Estimates, from a fitted model

ML-estimated elastic constant C44 [GPa]
YbBr1.5I1.5, 7.0
GdFeGa5, 53
Ca(KO)2, 23.2
InAsSe4, 18.6
Cs0.97K0.03Cl, 7.8
Cd1.9In0.1Si, 29.0
Na0.98Ta0.02, 4.08
Pb3MgTa2O9, 76